Estimates, from a fitted model

# ML-estimated melting temperature [kelvins]; ML-estimated enthalpy of formation [eV/atom]; ML-estimated Debye temperature Θ_D [K]
F2 is 78.0, -0.22, 157
Bi2Ta2Mg3O11 is 1627, -2.57, 392
SnY is 1866, -0.87, 281
BiTl9Se6 is 800, -0.34, 118
ZnB2O4 is 1615, -2.52, 768
KIF6 is 497, -1.93, 193
Gd2SiI2 is 1399, -1.31, 170
Zn8Fe is 911, -0.06, 311
In0.92Cd0.08 is 401, -0.04, 118
Ga2BaO4 is 1849, -2.59, 356
TmBr3 is 1174, -2.16, 139
CsH6CSN3 is 501, -0.31, 215
MoBr4O is 444, -0.88, 135
YbOs is 1898, -0.20, 198
Ga2Rh is 1217, -0.57, 356
Cu11As3 is 1089, -0.02, 264
CuNi2 [I4/mmm, tetragonal] is 1422, -0.01, 421
Sn6Ni9Ga6Zr10S8 is 1485, -0.94, 326
Cu0.18Hf0.98Zr0.02Se2 is 1719, -1.36, 214
Cs4RuO4 is 1027, -1.47, 165
CaBa3CN4 [Pnna, orthorhombic] is 1291, -0.87, 240
Si8Mo3 is 2012, -0.38, 732
Cs2Sn(InS3)2 is 1085, -1.00, 171
Ag2B is 1127, 0.24, 259